Properties predicted by machine learning for real and hypothetical materials.

ML-r²SCAN with HSE06 band edges gives the point defect Va_Pb in rhombohedral PbMgO₃ in R3c (remark: further charges may be stable) a (+1/0) donor level above the valence band of 1.64 eV.
ML-HSE gives F on O's site in MgZn3O4 in P-43m (remark: further charges may be stable) a (+1/0) donor level above the valence band of 3.08 eV.
ML-r²SCAN with HSE06 band edges gives the point defect Va_Sr in hexagonal AgCuSr₂P₂ in P6̄m2 (remark: further charges may be stable) a (+1/0) donor level above the valence band of 0.01 eV.
ML-HSE gives the point defect S_Sn in tetragonal SnMg₂S₄ in I4̄ (remark: further charges may be stable) a (+1/0) donor level above the valence band of 1.23 eV.
ML-HSE predicts that Au on Ca's site in CaAs2O4 in P21/c (remark: further charges may be stable) has a (+1/0) donor level above the valence band of 1.07 eV.
ML-HSE predicts that Ce on Ca's site in CaB4S7 in Pmn21 (remark: further charges may be stable) has a (+1/0) donor level above the valence band of 2.57 eV.
ML-HSE gives the point defect S_P in cubic aluminium phosphide (AlP) in F4̄3m (remark: further charges may be stable) a (+1/0) donor level above the valence band of 2.29 eV.
ML-r²SCAN+rVV10 with HSE06 band edges gives the point defect Liᵢ in orthorhombic Ba₃Na₄As₄ in Immm (remark: further charges may be stable) a (+1/0) donor level above the valence band of 0.57 eV.